monolayer MoSi$_2$N$_4$ supported on NbN(100) by ML-r2SCAN+rVV10 → unrelaxed work of adhesion 0.66 J/m^2
ScAl3N4 in Amm2, Mg on Sc's site by an ML model of the study of a defect (r2SCAN, against HSE06's band edges) (remark: further charges may be stable) → defect formation energy E$_f$ (E$_F$ at midgap, most favorable chemical potentials) -0.37 eV
In0.625Ga0.375Sb/In0.6875Al0.3125P on InAs(001) by ML-HSE06 with spin–orbit coupling (remark: this method failed a lab check) → valence band offset ΔE$_v$ (positive if lower in In$_{0.6875}$Al$_{0.3125}$P) 1.11 eV
Ca3IrMn3 in Cmcm by ML-r2SCAN meta-GGA → shear modulus 26.1 GPa
MgMn$_2$Fe$_3$Bi$_4$TeO$_{18}$ in No. 163 by ML-r2SCAN+U and HSE06 → high-frequency dielectric constant 5.83
amorphous Zn-S-Se (36 at.% S and 27 at.% Se, balance Zn) by ML-r2SCAN+rVV10 (remark: a learned potential made the glass) → density ρ 3.94 g/cc
AlNb$_3$(PO$_4$)$_6$ in No. 146, As$_{O}$ defect by an ML model of the study of a defect (r2SCAN+rVV10, against HSE06's band edges) (remark: further charges may be stable) → defect formation energy E$_f$ (E$_F$ at midgap, most favorable chemical potentials) 2.31 eV
amorphous Hf74Ti16Y10 oxynitride with 22% N by ML-r2SCAN with HSE06's shift (remark: a learned potential made the glass; this method failed a lab check) → estimated optical band gap (Tauc) 3.50 eV
Ti$_4$Pd$_5$Zn in No. 123, interstitial Zn diffusion, path: the easiest by ML-r2SCAN on a learned potential's paths → diffusion barrier 0.33 eV
Mg3HfO5 in P21/c, (001) surface, from the bulk band edges by ML-HSE06 hybrid DFT → ionization potential 7.32 eV
LaTiO$_2$N in No. 33, S$_{N}$ defect by ML-HSE06 hybrid DFT (remark: further charges may be stable) → ε(1+/0) − E$_v$ 2.67 eV
Ti$_2$SnO$_5$ in No. 12, V$_{Sn}$ defect by ML-r2SCAN with HSE06 band edges (remark: further charges may be stable) → ε(1+/0) − E$_v$ 0.44 eV
CaC$_2$ in No. 191, (21-31) face by ML-r2SCAN meta-GGA → work function Φ 2.70 eV
amorphous SiZrON (28.5 at.% Si, 9.5 at.% Zr, 34.1 at.% O and 27.9 at.% N) by ML-r2SCAN+rVV10 (remark: a learned potential made the glass) → density ρ 3.45 g/cc
MgIn$_2$SiN$_4$ in No. 82 by ML-r2SCAN meta-GGA → r2SCAN high-frequency relative permittivity 5.49
Ba2SrRhO6 in Fm-3m by ML-r2SCAN meta-GGA → m$_e$* 0.99 m0